C8H15NO2 in P-1 was studied in ML-r2SCAN+rVV10 shifted to the HSE06 gap, where its refractive index at long wavelengths equals 1.586. Within ML-r2SCAN shifted to the HSE06 gap, BaMg13In4O22 in Cm is found to have a refractive index at long wavelengths of 1.84. Within ML-r2SCAN shifted to the HSE06 gap, SrYGaS4 in P21/m is found to have a refractive index at long wavelengths of 2.30. Within ML-r2SCAN+rVV10 shifted to the HSE06 gap, Rb2CeSc2Se6 in C2/m is found to have a refractive index at long wavelengths of 2.37.